Machine-learned estimates follow: all values approximate what the named method would give, and none is a calculation or measurement. Some random noise has been added.

The value we adopt for the ML-predicted hybrid DFT (HSE06) incremental interstitial binding energy of the defect in Ge made by adding a single F interstitial to a vacancy with two C on neighbouring lattice sites (remark: all defects neutral) is about 1.9 eV.
For interstitial Fe next to interstitial Pt in diamond cubic Si (Fd-3m), the binding energy (neutral pair from neutral constituents, positive if bound) at the ML-predicted hybrid DFT (HSE06) level of theory is 1.1 eV.
The predicted pairing energy for neutral pair from neutral constituents (positive = bound) for the complex formed by an Ag interstitial and a vanadium atom occupying a Si lattice site in zinc-blende SiGe (F-43m, an ordered alloy), using ML-predicted hybrid DFT (HSE06), is 2.3 eV.
The short answer is that the ML-predicted hybrid DFT (HSE06) binding energy (positive if they attract) (between neutral defects) for a pair made of a substitutional H dopant and a substitutional Pt dopant in diamond-cubic Ge (Fd-3m) is 1.0 eV.
Here the complex binding energy (energy cost of separating the pair) for neutral defects for W on Si's site next to interstitial Fe in diamond cubic Si (Fd-3m) is given by ML-predicted hybrid DFT (HSE06) as 1.9 eV.
The table lists the ML-predicted hybrid DFT (HSE06) binding energy Eb (energy released on pairing) for neutral defects for the bromine–hafnium complex (Br_Si–Hf_i) in Si as about 2.00 eV.
For the complex formed when a single N interstitial joins a vacant site bordered by two Ga in substitutional positions in diamond-cubic germanium (remark: all defects neutral), the incremental interstitial binding energy expected from ML-predicted hybrid DFT (HSE06) is 4.3 eV.
When the P2As2V complex in diamond cubic elemental silicon (#227) is treated with ML-predicted hybrid DFT (HSE06), the total association energy (energy released when the vacancy and all dopants come together, all species neutral) is about 6.7 eV.
Within the ML-predicted hybrid DFT (HSE06) approximation, the interstitial detachment energy (cost of moving the added interstitial far from the cluster, all species neutral) for interstitial Nb bound to a single S4V defect in α-Ge takes the value 2.06 eV.
With the ML-predicted hybrid DFT (HSE06) functional, the total neutral-cluster binding energy for the In3V complex in Si (silicon) works out to about 4.8 eV.
For the stepwise interstitial binding energy for diamond cubic silicon (Fd-3m, cubic) containing one C atom in an interstitial position attached to a cluster of four As substituted next to a vacancy (remark: all defects neutral), the ML-predicted hybrid DFT (HSE06) value is 0.1 eV.
This section concerns manganese in an interstitial position complexed with manganese in an interstitial position in zinc-blende Si0.5Ge0.5 (ordered alloy), whose complex binding energy (neutral pair from neutral constituents, positive = bound) in ML-predicted hybrid DFT (HSE06) is 1.1 eV.
Evaluating the association energy (positive = bound) for neutral pair from neutral constituents for a W–Li defect pair (WGe–LiGe) in α-germanium with ML-predicted hybrid DFT (HSE06) gives 1.9 eV.
Result for the vacancy-dopant cluster TeGe3V in Si-I (remark: all defects neutral), ML-predicted hybrid DFT (HSE06) level, overall binding energy: 4.28 eV.
